Q: What does ML-r2SCAN+rVV10 and r2SCAN give for KMg₄Sb₃ in P4/mmm, No. 123?
A: The highest longitudinal-optic (LO) polar mode frequency is 289 cm^-1.

Q: What does ML-r²SCAN give for LiZn(TeO₄)F in Pnma, No. 62?
A: The highest longitudinal-optic (LO) polar mode frequency is 878 cm^-1.

Q: What does ML-r2SCAN+rVV10 and r2SCAN give for BaAgAuGeSe₄ in C2, No. 5?
A: The highest longitudinal-optic (LO) polar mode frequency is 293 cm^-1.

Q: What does ML-r2SCAN+rVV10 and r2SCAN give for Ag₂Al₂O₃S in C2, No. 5?
A: The highest longitudinal-optic (LO) polar mode frequency is 868 cm^-1.

Q: What does ML-r2SCAN+rVV10 and r2SCAN give for Ba₄SbAsO in I4mm, No. 107?
A: The highest longitudinal-optic (LO) polar mode frequency is 311 cm^-1.

Q: What does ML-r2SCAN+U+rVV10 and HSE06 give for C₄H₆ZnO₆ in P2₁/c, No. 14?
A: The highest longitudinal-optic (LO) polar mode frequency is 3411 cm^-1.

Task: estimate the ML-r²SCAN result for hexagonal perovskite Ba₅Nb₄O₁₅.
Answer: highest longitudinal-optic (LO) polar mode frequency 853 cm^-1

Task: estimate the ML-r²SCAN result for BeGaAsS in R3m, No. 160.
Answer: highest longitudinal-optic (LO) polar mode frequency 583 cm^-1

Task: estimate the ML-r2SCAN and PBEsol+U result for YSc2Cu3S6 in C2.
Answer: highest longitudinal-optic (LO) polar mode frequency 376 cm^-1

Q: What does ML-r²SCAN give for BaZn₂Sn₂O₇ in Imm2, No. 44?
A: The highest longitudinal-optic (LO) polar mode frequency is 708 cm^-1.

Task: estimate the ML-r²SCAN result for BaMnBe₂(BO₃)₂F₂ in P-3, No. 147.
Answer: highest longitudinal-optic (LO) polar mode frequency 1385 cm^-1

Q: What does ML-r2SCAN and r2SCAN+rVV10 give for CsNd₂CuSe₄ in Cmcm, No. 63?
A: The highest longitudinal-optic (LO) polar mode frequency is 216 cm^-1.

Q: What does ML-r2SCAN+U and HSE06 give for RbCrW2O8 in P2/c?
A: The highest longitudinal-optic (LO) polar mode frequency is 949 cm^-1.

Q: What does ML-r²SCAN give for BaZr(BiO₄)F in Cc, No. 9?
A: The highest longitudinal-optic (LO) polar mode frequency is 714 cm^-1.

Q: What does ML-r2SCAN and r2SCAN+rVV10 give for Cs₂Cu₃GaS₄ in Ibam, No. 72?
A: The highest longitudinal-optic (LO) polar mode frequency is 357 cm^-1.

Task: estimate the ML-r2SCAN and r2SCAN+rVV10 result for CClF₃ (CFC-13) in Cmc2₁, No. 36.
Answer: highest longitudinal-optic (LO) polar mode frequency 1417 cm^-1

Task: estimate the ML-r2SCAN+U and PBEsol+U result for In2GaS3 in Cc.
Answer: highest longitudinal-optic (LO) polar mode frequency 358 cm^-1

Q: What does ML-r²SCAN give for KHg(CO3)F in P-6c2?
A: The highest longitudinal-optic (LO) polar mode frequency is 1498 cm^-1.

Task: estimate the ML-r²SCAN result for Ca₂YAlS₅ in Cmc2₁, No. 36.
Answer: highest longitudinal-optic (LO) polar mode frequency 529 cm^-1

Q: What does ML-r2SCAN and PBEsol+U give for Ca₂CuCoO₃Se in P4/nmm, No. 129?
A: The highest longitudinal-optic (LO) polar mode frequency is 670 cm^-1.

Task: estimate the ML-r2SCAN+U and HSE06 result for ZnCoPdO₄ in P4₁22, No. 91.
Answer: highest longitudinal-optic (LO) polar mode frequency 656 cm^-1

Q: What does ML-r2SCAN and HSE06 give for YbOF in R-3m, No. 166?
A: The highest longitudinal-optic (LO) polar mode frequency is 597 cm^-1.

Q: What does ML-r2SCAN+rVV10 and r2SCAN give for CdInGaTeS₃ in P1, No. 1?
A: The highest longitudinal-optic (LO) polar mode frequency is 359 cm^-1.

Task: estimate the ML-r2SCAN and r2SCAN+rVV10 result for LaAcIn₂Se₄ in P2/m, No. 10.
Answer: highest longitudinal-optic (LO) polar mode frequency 183 cm^-1

Q: What does ML-r2SCAN+rVV10 and r2SCAN give for Ga3NSe3 in C2/m?
A: The highest longitudinal-optic (LO) polar mode frequency is 737 cm^-1.

Task: estimate the ML-r2SCAN+rVV10 and r2SCAN result for Fr₃IrH₆ in Fm-3m, No. 225.
Answer: highest longitudinal-optic (LO) polar mode frequency 1669 cm^-1

Task: estimate the ML-r²SCAN result for Nb2Te3O11 in P21212.
Answer: highest longitudinal-optic (LO) polar mode frequency 944 cm^-1

Q: What does ML-r2SCAN+rVV10 and r2SCAN give for RhBr₃ (rhodium(III) bromide) in Cmcm, No. 63?
A: The highest longitudinal-optic (LO) polar mode frequency is 270 cm^-1.

Q: What does ML-r2SCAN and HSE06 give for Li₂CuMgF₆ in P1, No. 1?
A: The highest longitudinal-optic (LO) polar mode frequency is 650 cm^-1.

Task: estimate the ML-r2SCAN+rVV10 and r2SCAN result for As₂S₅ (arsenic pentasulfide) in Fdd2, No. 43.
Answer: highest longitudinal-optic (LO) polar mode frequency 483 cm^-1

Q: What does ML-r²SCAN give for Mg₂Ba₂P₂O in I4/mmm, No. 139?
A: The highest longitudinal-optic (LO) polar mode frequency is 428 cm^-1.

Q: What does ML-r²SCAN give for Na5Ho4Si4O16Cl in I-4?
A: The highest longitudinal-optic (LO) polar mode frequency is 1044 cm^-1.